Machine-learning estimates, not calculations

At the estimated HSE06 level, a complex of Sb in place of one Hf atom and Sc at a Hf site in HfZrO4 (Pc) (an ordered alloy) (remark: shallow levels aren't counted) shows a ε(+1/0) − E_V of 0.58 eV. At the surrogate HSE06 level, the O interstitial immediately neighbouring F at an interstitial site in hexagonal BN shows a binding energy (positive if they attract) (between neutral defects) of 2.35 eV. At the ML-estimated HSE06 level, the first-neighbour pair formed by the N_i defect and the K_Be substitutional defect in wurtzite BeO (P63mc) shows a binding energy (positive if they attract) (between neutral defects) of 3.15 eV. At the ML-predicted r2SCAN level, Se migration by the interstitial mechanism in HfO2 (P21/c) (monoclinic, charge +6) shows a migration energy of 2.88 eV. According to estimated HSE06, the first-neighbour pair formed by substitutional La on the Mg site and the Cd_Mg substitutional defect in B1 MgO (remark: shallow levels aren't counted) has a E(0/-1) − E_VBM of 6.41 eV. At the ML-HSE06 level, Ge on Zr's site next to interstitial Na in monoclinic ZrO2 (remark: shallow levels aren't counted) shows a transition level above valence band (+1/-1) of 3.56 eV. At the ML-estimated HSE06 level, the Ca_Al-V_Al complex in cubic AlAs shows a binding energy (positive if they attract) (Ca_Al(-1) + v_Al(-1) → Ca_Al–v_Al(-2)) of 0.23 eV. At the ML-HSE06 level, a complex of substitutional Ga on the O sublattice and a Zn_Ga substitution in beta-Ga2O3 (C2/m) shows a pair binding energy (Ga_O(+5) + Zn_Ga(-1) → Ga_O–Zn_Ga(+4)) of 3.43 eV. At the ML-estimated HSE06 level, the Y-on-Ge substitution and Mg on the Ge sublattice side by side in alpha-quartz GeO2 (remark: shallow levels aren't counted) shows a E(-2/-3) − E_VBM of 4.36 eV. At the ML-HSE06 level, a H_i interstitial next to a Mn interstitial in silicon shows a charge-conserving binding energy for H_i(0) + Mn_i(+1) → H_i–Mn_i(+1) of 1.93 eV. At the ML-estimated HSE06 level, a single F interstitial next to As occupying one O site in cuprite Cu2O shows a binding energy (attraction positive) for As_O(+1) + F_i(+1) → As_O–F_i(+2) of 1.69 eV. According to estimated HSE06, the Cl_i defect in the first coordination shell of one H atom in an interstitial position in Ge-I has a binding energy (positive if they attract) (Cl_i(+1) + H_i(-1) → Cl_i–H_i(0)) of 1.39 eV. At the ML-predicted HSE06 level, a complex of magnesium on the silicon site and scandium replacing a silicon atom in α-quartz SiO2 (P3221) (remark: shallow levels aren't counted) shows a transition level for 0/-1 relative to the VBM of 2.41 eV. According to ML-HSE06, the +1 state of interstitial Ru atoms in MoS2 (P63/mmc) (bulk 2H) has a migration enthalpy of 1.16 eV. According to ML-HSE06, Si on C's site next to interstitial C in diamond has a Fermi-level-dependent binding energy at the valence band's top of 1.29 eV. At the ML-predicted HSE06 level, Li substituting for W beside Cl substituting for Se in 2H-WSe2 shows a binding energy (positive if they attract) (Cl_Se(+1) + Li_W(-1) → Cl_Se–Li_W(0)) of 1.69 eV.